Estimated by a model fitted to DFT

Crystal  Functional  Remark  W_sep [J m-2]
Fd-3m MgAl2O4(100) on P-4m2 Ga2AsP(001) [zincblende (100)]  estimated r2SCAN+rVV10  -  2.04
rhombohedral RbYS2 (10-11)/tetragonal La2O2Te (102) interface  estimated r2SCAN+rVV10  -  0.55
orthorhombic SrSn (010)/tetragonal AgGaSe2 (101) interface  estimated r2SCAN+rVV10  this method failed a lab check: work of separation  0.91
cubic ScPt3 (110)/cubic BaO (100) interface  estimated r2SCAN+rVV10  this method failed a lab check: work of separation  1.79
cubic Ir3Ge7 (100)/tetragonal BaO2 (001) interface  estimated r2SCAN+rVV10  this method failed a lab check: work of separation  1.25
hexagonal Hf (10-11)/orthorhombic KAs (010) interface  estimated r2SCAN+rVV10  this method failed a lab check: work of separation  1.56
cubic PdSb2 (111)/rhombohedral ZrCl2 (0001) interface  estimated r2SCAN+rVV10  this method failed a lab check: work of separation  0.29
W(110) on LiTaO3(11−20) (lithium niobate structure)  estimated r2SCAN+rVV10  this method failed a lab check: a work of adhesion's change between two substrates  2.14
hexagonal YCu5 (10-10)/hexagonal Re (0001) interface  estimated r2SCAN+rVV10  -  3.5
I41md NbP(001) on Fm-3m TmN(100)  estimated r2SCAN+rVV10  this method failed a lab check: work of separation  4.57
P2/c InNbO4(110) on Pm-3m K3OI(100)  estimated r2SCAN+rVV10  -  1.61
orthorhombic Sb2S3 (100)/orthorhombic LaRhO3 (001) interface  estimated r2SCAN+rVV10  -  1